Estimated by a model fitted to DFT

* film of R-3m Bi (01-12) on P6222 NbSi2 (10-10): ML-predicted r2SCAN+rVV10 work of separation 1.7 J/m²
* P63/mmc Ti(0001) on Cmcm YSi(010): ML-predicted r2SCAN+rVV10 work of separation 2.5 J/m²
* Fm-3m La(111) on P63/mmc NbSe2(0001): ML-predicted r2SCAN+rVV10 work of separation 2.4 J/m²
* film of P63mc AlN (0001)A on Pnma SrY2O4 (100): ML-predicted r2SCAN+rVV10 work of separation 1.3 J/m²
* Pb(001) on TiN(001) (rock salt structure): ML-predicted r2SCAN+rVV10 (remark: this method has passed no lab check, and failed one on pairs that react) work of separation 0.8 J/m²
* film of I41/amd Sn (100) on I41/a BaMoO4 (001): ML-predicted r2SCAN+rVV10 (remark: this method failed a lab check: work of separation) work of separation 0.4 J/m²
* film of R-3m PdCoO2 (0001) on P63/mmc AuSn (0001): ML-predicted r2SCAN+rVV10 work of separation 3.4 J/m²
* Pm-3m CoGa(110) on R-3m NaScO2(0001): ML-predicted r2SCAN+rVV10 (remark: this method failed a lab check: work of separation) work of separation 0.7 J/m²
* Sr (001)/Nb2C (01−11): ML-predicted r2SCAN+rVV10 (remark: this method has passed no lab check, and failed one on pairs that react) work of separation 1.6 J/m²
* film of P6/mmm AlB2 (0001) on Pnma Nb2C (201): ML-predicted r2SCAN+rVV10 work of separation 4.3 J/m²
* P4/mbm Nb3Si2(100) on Cmc21 Ge2ON2(110): ML-predicted r2SCAN+rVV10 (remark: this method failed a lab check: work of separation) work of separation 2.7 J/m²
* film of P4/mmm FePd (101) on C2/m In2Si2O7 (010): ML-predicted r2SCAN+rVV10 (remark: this method failed a lab check: work of separation) work of separation 1.7 J/m²
* P-43n Ag3PO4(110) on P4/mmm K2PdCl4(201): ML-predicted r2SCAN+rVV10 work of separation 0.5 J/m²
* film of Cmcm CaSO4 (100) on P-31m InSiTe3 (0001): ML-predicted r2SCAN+rVV10 work of separation 0.2 J/m²
* Fe (110)/Ti-terminated Ti2AlC (0001): ML-predicted r2SCAN+rVV10 (remark: this method has passed no lab check, and failed one on pairs that react) work of separation 4.8 J/m²
* film of P63/mmc NiSb (10-10) on P4/mbm Ta3B2 (100): ML-predicted r2SCAN+rVV10 work of separation 2.7 J/m²
* R-3m PtCoO2(01-12) on Pm-3m LiTl(110): ML-predicted r2SCAN+rVV10 work of separation 2.3 J/m²
* film of I-4 Ni3P (110) on P6/mmm MgB2 (10-11): ML-predicted r2SCAN+rVV10 work of separation 2.7 J/m²
* Fm-3m Rb2O(111) on Pnma SrCaGe(001): ML-predicted r2SCAN+rVV10 work of separation 0.8 J/m²
* film of Pnma SrRuO3 (100) on Fm-3m Al (100): ML-predicted r2SCAN+rVV10 work of separation 2.3 J/m²
* Fm-3m Ag(111) on Fm-3m SrO(100): ML-predicted r2SCAN+rVV10 (remark: this method failed a lab check: work of separation) work of separation 0.7 J/m²
* Pm-3n W(110) on Pm-3m LaPb3(110): ML-predicted r2SCAN+rVV10 work of separation 2.7 J/m²
* film of Fm-3m Cu (100) on Pm-3m CuAu3 (111): ML-predicted r2SCAN+rVV10 work of separation 3 J/m²
* Be (0001)/tungsten carbide-type TaN (10−10): ML-predicted r2SCAN+rVV10 (remark: this method has passed no lab check, and failed one on pairs that react) work of separation 1.9 J/m²
* film of P6/mmm LaCu2 (10-11) on C2/c Cu6Sn5 (001): ML-predicted r2SCAN+rVV10 work of separation 2.2 J/m²
* film of I41/amd ThCl4 (101) on I4/mmm Ca4As2O (101): ML-predicted r2SCAN+rVV10 work of separation 0.7 J/m²
* film of P63/mmc NbSe2 (0001) on Cmcm CrB (021): ML-predicted r2SCAN+rVV10 work of separation 2.6 J/m²
* film of Pnna GeAsSe (001) on Pm-3m Sr3BiN (100): ML-predicted r2SCAN+rVV10 work of separation 1.1 J/m²
* film of Fm-3m ZrO2 (111) on P21/m V2O5 (001): ML-predicted r2SCAN+rVV10 work of separation 0.5 J/m²
* film of Fm-3m ScSb (100) on Fm-3m LuN (100): ML-predicted r2SCAN+rVV10 (remark: this method failed a lab check: work of separation) work of separation 0.9 J/m²
* Pm-3m CoGa(111) on P42/mnm RuO2(100): ML-predicted r2SCAN+rVV10 work of separation 2.8 J/m²
* film of Im-3m W (110) on Pbcn W2C (010): ML-predicted r2SCAN+rVV10 work of separation 5.7 J/m²